crystal	space group	method	result
Ta3CrAl2C	Fd-3m	ML-r2SCAN	volume 14.2 Å³/atom
rhombohedral Zn3In12Po2P12Se	R3m	ML-r2SCAN+rVV10 and r2SCAN	largest shear thickness coupling k2 0.2 %
Zr2Ir3YSn4	P-4m2	ML-r2SCAN	states at Fermi level with spin-orbit coupling 0.570 per eV per atom
IrCu3Zn4	Pmma	ML-r2SCAN	lowest plasma frequency 4.57 eV
tetragonal Ga4CuRh2O2	I4/mmm	ML-r2SCAN	mean sound speed 2.55 km/s
Zr2Fe3Cu2Si6Ge6	P4/mbm	ML-r2SCAN	lowest plasmon 19.2 eV
monoclinic Ca2CrCoSi2C	Cm	ML-r2SCAN	spin polarisation at Fermi level 6 %
orthorhombic SrPtO3	Cmcm	ML-r2SCAN	net moment 0.000 μB/atom